Within ML-r²SCAN, La2IrAgPu (P21/m) is found to have a formation energy E_f calculated with spin–orbit coupling (SOC) of -0.47 eV atom⁻¹.
Cs4Li2Be2SiHgO8 (Pmn21) was studied in ML-r²SCAN, where its formation energy E_f calculated with spin–orbit coupling (SOC) equals -2.17 eV atom⁻¹.